# Estimates from a network trained on simulations for materials that may not exist

compound, symmetry, system, functional, remark, trap level Et − Ev (+1/0) [eV]
Sn3ZnO4, No. 65, O monovacancy (V_O), ML-DD-RSH-CAM, further charges may be stable, 0.58
Ba2Sn3O8, C2/m, Hf on Sn's site, ML-DD-RSH-CAM, further charges may be stable, 2.08